Surrogate-model predictions

quartz-type GeO2, Si_Ge-Sn_Ge complex
functional: ML-predicted HSE06
binding energy at E_F = the host's own trapped hole's level: 0.21 eV

alpha-quartz SiO2 in P3221, Ge on Si's site next to Na on Si's site
functional: ML-predicted HSE06
binding energy of the complex formed via Ge_Si(0) + Na_Si(+2) → Ge_Si–Na_Si(+2): 0.44 eV

germanium, N_Ge-Te_Ge pair
functional: estimated HSE06
pair binding energy at total charge +1: 1.77 eV

silicon, Ge_Si-P_Si complex
functional: surrogate HSE06
binding energy with the Fermi level at mid-gap: -0.01 eV

zinc-blende InP in F-43m, S on P's site next to Si on P's site
functional: ML-estimated HSE06
binding energy (attraction positive) for S_P(+1) + Si_P(-1) → S_P–Si_P(0): 0.26 eV

m-zirconia, vanadium in an interstitial position neighboring Ti incorporated on the Zr sublattice
functional: surrogate HSE06
complex binding energy (isolated defects minus complex) for EF at the CBM: 0.27 eV

zinc-blende ZnS, complex of La substituting for Zn and a Na interstitial
functional: ML-HSE06
fixed-charge binding energy for La_Zn(+1) + Na_i(+1) → La_Zn–Na_i(+2): -0.29 eV

fluorite CaF2, I substituting for F adjacent to In occupying one Ca site
functional: ML-HSE06
neutral-state association energy: 0.88 eV

In0.5Ga0.5As, with In and Ga in alternate (001) planes (the real alloy is mostly random), single Zr atom replacing In adjacent to the As vacancy
functional: ML-HSE06
neutral complex dissociation energy: 0.02 eV

3C-SiC, Sb at a site normally held by C and S occupying one Si site side by side
functional: estimated HSE06
fixed-charge binding energy for S_Si(+2) + Sb_C(+1) → S_Si–Sb_C(+3): -0.84 eV

hexagonal La2O3, F_O-P_La pair
functional: surrogate HSE06
binding energy (positive if they attract) (Fermi level at the conduction band's bottom): 0.98 eV

Hf0.5Zr0.5O2 in hafnia's polar orthorhombic form, with Hf and Zr in alternate (001) planes, complex of a single S atom replacing O and one Ba atom in place of a host Hf atom at nearest-neighbour separation
functional: surrogate HSE06
binding energy associated with Ba_Hf(0) + S_O(+4) → Ba_Hf–S_O(+4): 3.08 eV

cubic Sc2O3, single Zr atom replacing Sc as a nearest neighbour of substitutional Sn on the Sc site
functional: ML-estimated HSE06
binding energy (positive if they attract) (between neutral defects): 1.82 eV

c-In2O3, one Be atom in place of a host In atom and a single Be atom replacing In side by side
functional: surrogate HSE06
association energy for Be_In(-1) + Be_In(0) → Be_In–Be_In(-1): 0.4 eV

zinc-blende GaAs in F-43m, one Ta atom in place of a host Ga atom next to Cu at a site normally held by Ga
functional: ML-estimated HSE06
binding energy (attraction positive) for Cu_Ga(-2) + Ta_Ga(+2) → Cu_Ga–Ta_Ga(0): 1.13 eV

alpha-Al2O3, substitutional F on the O site and Fe substituting for Al on neighbouring sites
functional: ML-estimated HSE06
binding energy evaluated at mid-gap: 0.65 eV